Approximate values: calculated results with some random noise added.

When a Mo Σ13(510) GB with S substituted for Mo at the open site is treated with approximate r2SCAN (VASP, on a learned potential's structure, cutoff ev: 450, mesh ang: 32, semicore: True), the per-defect segregation energy is about -0.7 eV.
With the approximate r2SCAN (Ansatz, relaxing) functional, the per-defect segregation energy for the Σ5(310) Ir GB interstitially co-doped with B at position 1 and C at position 2 works out to -1.54 eV.
With the approximate r2SCAN (Ansatz, on a learned potential's structure, mesh ang: 32) functional, the per-defect segregation energy for the Σ5(210) GB of Mo (2-fold cell) with O and S co-segregated to interstitial positions 1 and 2, respectively, and the large-volume Mo site vacant works out to -1.91 eV.
For the Ir Σ11(113) grain boundary with H at interstitial sites 1 and 2 and P substituted at the tight site, approximate r2SCAN (VASP, on a learned potential's structure, coarse mesh) gives the per-defect segregation energy as about -0.46 eV.
Evaluating the per-defect segregation energy for Ir Σ7(123) GB + P_i (site 2) + C_i (site 3) with approximate DFT (r2SCAN) gives about -1.3 eV.
The approximate HSE06 (Ansatz, on a learned potential's structure, coarse mesh) number for the per-defect segregation energy of the iridium Σ5(310) boundary with an interstitial silicon impurity at site #1 is about -0.85 eV.
Method: approximate DFT (r2SCAN); property: per-defect segregation energy; structure: the copper Σ5(310) boundary with an interstitial carbon impurity at site #2; value: -0.47 eV.
Approximate r2SCAN (VASP, on a learned potential's structure, coarse mesh) | a (10-11) grain boundary in Ru with C in hole 3, in a 2-fold cell | per-defect segregation energy | about -0.04 eV
Result for a Σ11(113) grain boundary in Rh with P for its tight atom, in a 2-fold cell, approximate r2SCAN (VASP, on a learned potential's structure, mesh ang: 32) level, per-defect segregation energy: -0.18 eV.
In this work, the per-defect segregation energy for a (10-13) grain boundary in Ru with O substituted at the large-volume site at the approximate r2SCAN (Ansatz, relaxing) level is about -0.23 eV.
Note that the approximate HSE06 (Ansatz, on a learned potential's structure, coarse mesh) per-defect segregation energy for a Σ9(114) GB in tungsten with interstitial O at site 1 in a 2-fold supercell is -2.29 eV.
The predicted per-defect segregation energy for a (11-22) grain boundary in ruthenium doped interstitially with oxygen at position 3, using approximate r2SCAN (Ansatz, on a learned potential's structure, coarse mesh, cutoff ev: 650), is -0.12 eV.
